crystal & symmetry & system & method & remark & result \\
\hline
AgAlO$_{2}$ (10$\bar{1}$0) [P6$_{3}$/mmc]/CsPbCl$_{3}$ (100) [Pm$\bar{3}$m] interface & - & - & ML-r2SCAN+rVV10 with HSE06 band edges & - & valence band offset of the film with respect to the substrate -1.31 eV \\
wurtzite-stannite Cu$_{2}$HgSiS$_{4}$ & - & V$_{\mathrm{S}}$ defect & ML-HSE06 hybrid DFT & further charges may be stable & (−/0) defect level above the top of the valence band 1.46 eV \\
CaS (100) [Fm$\bar{3}$m]/In$_{2}$Si$_{2}$O$_{7}$ (010) [C2/m] interface & - & - & ML-r2SCAN+rVV10 with HSE06 band edges & - & valence band offset of the film with respect to the substrate 2.22 eV \\
ZrCu2Ga & Fm-3m & - & ML-r2SCAN meta-GGA & - & formation energy per atom -0.33 eV per atom \\
Pm-3m LaB6(111) on P-3m1 CaMg2N2(10-11) & - & - & ML-r2SCAN+rVV10 with HSE06 band edges & this method failed a lab check & Schottky barrier to the conduction band 1.90 eV \\
Cd (0001) coating on YVO$_{4}$ (110) & - & - & ML-r2SCAN+rVV10 & this method failed a lab check & ideal work of separation (W$_{sep}$) 0.43 J/m^2 \\
Na3PdAs3 & Pnma & - & ML-r2SCAN meta-GGA & - & estimated energy band gap 0.00 eV \\
InGaP$_{2}$ (001) [P$\bar{4}$m2] [zincblende (100)] on a TeO$_{2}$ (101) [P4$_{1}$2$_{1}$2] substrate, lattice match 2 & - & - & ML-r2SCAN+rVV10 & this method failed a lab check & separation work 0.83 J/m^2 \\
TiAl (101) [P4/mmm]/BaAgP (0001) [P6$_{3}$/mmc] interface, lattice match 2 & - & - & ML-r2SCAN+rVV10 with HSE06 band edges & this method failed a lab check & Schottky barrier to the conduction band 0.97 eV \\
monolayer BiOCl on Pt(110) & - & - & ML-r2SCAN+rVV10 with HSE06 band edges & this method failed a lab check & Schottky barrier to the conduction band 0.00 eV \\
ML SnSe$_{2}$ in contact with RuO$_{2}$ (110) & - & - & ML-r2SCAN+rVV10 with HSE06 band edges & this method failed a lab check & Schottky barrier to the conduction band 0.43 eV \\
Ca$_{2}$MgCoRh$_{2}$O$_{9}$ & No. 115 & - & ML-HSE06 hybrid DFT & - & estimated energy band gap 0.00 eV \\
La3Pt2Au3Bi & P-62m & neutral Au vacancy, Au-rich & ML-r2SCAN meta-GGA & - & defect formation enthalpy ΔH$_{f}$ 0.87 eV \\
HgIr$_{4}$Ru$_{6}$O$_{19}$ & No. 166 & neutral V$_{\mathrm{O}}$ defect, μ_O at the O-rich limit & ML-r2SCAN meta-GGA & - & defect formation enthalpy ΔH$_{f}$ 2.92 eV \\
CuZn(110) on SrO(001) (rock salt structure) & - & - & ML-r2SCAN+rVV10 & this method failed a lab check & ideal work of separation (W$_{sep}$) 0.82 J/m^2 \\
Rh (001) coating on corundum-structured In$_{2}$O$_{3}$ (0001) & - & - & ML-r2SCAN+rVV10 with HSE06 band edges & - & Schottky barrier to the conduction band -0.16 eV \\
SrNiO$_{2}$ & No. 63 & - & ML-r2SCAN+U+rVV10 & - & bulk elastic modulus 105 GPa \\
ML Bi$_{2}$Se$_{3}$ in contact with CoSi$_{2}$ (110) & - & - & ML-r2SCAN+rVV10 with HSE06 band edges & this method failed a lab check & Schottky barrier to the conduction band -0.61 eV \\
HfSi–ZnO (0001) interface & - & - & ML-r2SCAN with HSE06 band edges & this method failed a lab check & Schottky barrier to the conduction band -0.86 eV \\
body-centered cubic Ag & - & isolated Fe solute atom & ML-r2SCAN meta-GGA & - & dissolution energy from the elemental solute 1.22 eV \\
LaAgSe$_{2}$(100) surface & No. 14 & - & ML-r2SCAN meta-GGA & - & surface energy per unit area 0.50 J/m^2 \\
KBaYSi$_{2}$O$_{7}$ & No. 14 & N$_{\mathrm{Si}}$ defect & ML-DD-RSH-CAM & further charges may be stable & (0/+) defect level above the top of the valence band 3.90 eV \\
Mg4PdAu5 & P4/mmm & - & ML-r2SCAN meta-GGA & - & unscreened plasma frequency 7.25 eV \\
CsNa$_{3}$AlSi$_{2}$As$_{5}$ & No. 46 & - & ML-r2SCAN+rVV10 & without LO-TO splitting & highest optical phonon frequency at Γ 452 1/cm \\
SrSn$_{3}$S$_{4}$ & No. 15 & - & ML-r2SCAN+rVV10 & - & average LTC at 300 K excluding isotope scattering, from r2SCAN Boltzmann transport calculations 1.16 W/m·K \\
simonite TlHgAs$_{3}$S$_{6}$ & - & V$_{\mathrm{Hg}}$ defect, optimal growth conditions for forming the defect & ML-r2SCAN+rVV10 with HSE06 band edges & further charges may be stable & defect formation energy at mid-gap 0.61 eV \\
V (110) coating on YAlO$_{3}$ (010) & - & - & ML-r2SCAN+rVV10 with HSE06 band edges & - & Schottky barrier to the conduction band 3.25 eV \\
amorphous Ti54Hf32Al8Si6 oxide & - & - & ML-r2SCAN+rVV10 & a learned potential made the glass & ΔE$_{f}$ -3.41 eV per atom \\
SrTi0.25Ge0.75O3/Ba0.5Sr0.5Hf0.25Ti0.75O3 on SrTiO3(001) & - & - & an ML model of a dielectric-dependent hybrid with spin–orbit coupling & this method failed a lab check & conduction band offset of the second layer with respect to the first layer -0.61 eV \\
NbNi$_{2}$Ga$_{2}$ & No. 139 & - & ML-r2SCAN meta-GGA & - & intrinsic resistivity at 300 K 18.3 μΩ-cm \\
Zr$_{5}$N$_{19}$P$_{12}$(22$\bar{4}$1) surface & No. 189 & - & ML-r2SCAN meta-GGA & - & NH$_{3}$ adsorption energy (r2SCAN) -1.52 eV \\
MgCdP$_{4}$H$_{4}$O$_{14}$ & No. 14 & at T = 300 K & ML-r2SCAN+U & - & phonon thermal conductivity of the isotopically pure crystal 1.87 W/m·K \\